Estimates, from a fitted model

# ML-estimated band gap energy [eV]; ML-estimated bulk modulus [gigapascals]
Li₂MgO₂, 7.2, 100
Tl₂S₄SnHg, 1.8, 26
GdV₂BO₈, 3.3, 110
Rb₀.₁Na₀.₉InO₂ (I4/mcm, #140), 3.8, 100
Na₁₃P₄N₁₀Cl₃, 3.8, 54
Bi2Se2S, 0.40, 44
Cd₀.₀₂Ca₀.₉₈SiO₃ (P2₁/c, #14), 7.0, 100
Ga₃GeAg₃Se₈, 1.9, 42
Sb₃Te₂NO₁₁, 3.6, 53
AgNaCdGeSe₄, 1.8, 38
Te₂SiH₄O₁₀, 4.2, 53
In₀.₀₄Ga₀.₉₆N, 3.1, 190
CaO₁₀PtSr₃Ti₂, 2.3, 140
Ba3Gd2(PSe4)4 (Pbcn), 2.3, 30
Zn₀.₉₄Mn₀.₀₆S, 3.5, 77
NaTi₂GdSe₆, 0.53, 43
RbLi₃Zr₂Si₁₂S₃₀, 3.2, 24
FeAuO₂, 1.3, 170
SbTeI₀.₉₇Cl₀.₀₃, 1.2, 21
Zn0.99Y0.01O (P63mc), 3.3, 140
Zn₀.₇Be₀.₃S, 4.2, 80
Rb₀.₇Cs₀.₃Zn₂BBr₂O₃, 5.9, 26
Cs₂ZnGe₂O₆, 4.9, 44
Ba0.56Zn0.44O (P63mc), 4.0, 90